Estimated by a model fitted to DFT

## orthorhombic Si2N2O, Cd_Si-K_i pair
ML-estimated HSE06 results
binding energy (positive if they attract) (Cd_Si(0) + K_i(+1) → Cd_Si–K_i(+1)): 0.73 eV